Estimated by a model fitted to DFT

formula & symmetry & system & theory & migration barrier [eV] \\
\hline
zircon-type HfSiO$_{4}$ & I4$_{1}$/amd & migration of the Nb interstitial, charge state +4 & ML-estimated HSE06 & 0.98 \\
rocksalt MgO & Fm$\bar{3}$m & migration of the Co interstitial, charge state +2 & surrogate r²SCAN & 0.58 \\
AlAs & F-43m & Cd migration by the vacancy mechanism, zinc-blende, on Al's site, paired with a vacancy of Al, charge -4 & ML-predicted HSE06 & 1.89 \\
rutile GeO$_{2}$ & P4$_{2}$/mnm & migration of the Cr interstitial, charge state 0 & ML-r²SCAN & 1.13 \\
θ-Al$_{2}$O$_{3}$ & C2/m & migration of the Sc interstitial, charge state +3 & ML-predicted HSE06 & 1.1 \\
zircon-type ZrSiO$_{4}$ & I4$_{1}$/amd & migration of the Ga interstitial, charge state +1 & surrogate r²SCAN & 0.19 \\
diamond-cubic Si & Fd$\bar{3}$m & migration of the Cd interstitial, charge state 0 & ML-predicted HSE06 & 0.93 \\
MoS2 & P63/mmc & Be migration by the interstitial mechanism, bulk 2H, charge 0 & surrogate r²SCAN & 1 \\
zincblende InP & F$\bar{4}$3m & migration of the Pd interstitial, charge state +2 & ML-predicted HSE06 & 0.86 \\
α-quartz SiO$_{2}$ & P3$_{2}$21 & migration of the B interstitial, charge state 0 & estimated r²SCAN & 2.1 \\
bixbyite Sc$_{2}$O$_{3}$ & Ia$\bar{3}$ & diffusion of Sc-site Ta via Sc vacancies, charge state -1 & ML-r²SCAN & 3.22 \\
BeO & P63mc & Sr migration by the vacancy mechanism, wurtzite, on Be's site, paired with a vacancy of Be, charge -2 & ML-predicted HSE06 & 2.42 \\
3C-SiC & F$\bar{4}$3m & diffusion of Si-site S via Si vacancies, charge state -2 & ML-HSE06 & 4.53 \\
fcc Ir & Fm$\bar{3}$m & diffusion of Ir-site Au via Ir vacancies & ML-r²SCAN & 2.46 \\
tetragonal SnO & P4/nmm & migration of the Mn interstitial, charge state +1 & surrogate r²SCAN & 0.65 \\
zincblende ZnSe & F$\bar{4}$3m & migration of the Te interstitial, charge state 0 & estimated HSE06 & 0.75 \\
zincblende GaP & F$\bar{4}$3m & diffusion of P-site Te via P vacancies, charge state 0 & ML-predicted HSE06 & 3.12 \\
hcp Ru & P6$_{3}$/mmc & diffusion of Ru-site O via Ru vacancies & ML-estimated r²SCAN & 1.53 \\
anatase TiO$_{2}$ & I4$_{1}$/amd & migration of the Mn interstitial, charge state +4 & surrogate HSE06 & 1.33 \\
garnet Al$_{5}$Y$_{3}$O$_{12}$ & Ia$\bar{3}$d & migration of the Ca interstitial, charge state +2 & estimated r²SCAN & 0.91 \\
zincblende ZnS & F$\bar{4}$3m & diffusion of Zn-site Ni via Zn vacancies, charge state -2 & ML-HSE06 & 1.37 \\
ZrO2 & P42/nmc & Sb migration by the vacancy mechanism, tetragonal, on Zr's site, paired with a vacancy of Zr, charge -3 & estimated r²SCAN & 3.18 \\
wurtzite ZnO & P6$_{3}$mc & migration of the B interstitial, charge state +1 & estimated HSE06 & 1.17 \\
rutile SnO$_{2}$ & P4$_{2}$/mnm & migration of the Sr interstitial, charge state +2 & ML-estimated r²SCAN & 0.66 \\
β-Ga$_{2}$O$_{3}$ & C2/m & diffusion of Ga-site La via Ga vacancies, charge state -3 & ML-predicted r²SCAN & 2.31 \\
In2O3 & Ia-3 & N migration by the vacancy mechanism, bixbyite, on O's site, paired with a vacancy of O, charge +3 & ML-r²SCAN & 1.51 \\
zincblende ZnTe & F$\bar{4}$3m & migration of the W interstitial, charge state +4 & estimated r²SCAN & 1.5 \\
monoclinic HfO$_{2}$ & P2$_{1}$/c & migration of the Re interstitial, charge state +2 & ML-r²SCAN & 3.34 \\
wurtzite AlN & P6$_{3}$mc & migration of the P interstitial, charge state +1 & ML-predicted r²SCAN & 1.34 \\
diamond-cubic Ge & Fd$\bar{3}$m & diffusion of Ge-site Ta via Ge vacancies, charge state -1 & ML-r²SCAN & 1.8 \\
fcc Au & Fm$\bar{3}$m & diffusion of Au-site Na via Au vacancies & estimated r²SCAN & 0.83 \\
TiN & Fm-3m & He migration by the interstitial mechanism, rock-salt & ML-predicted r²SCAN & 0.82 \\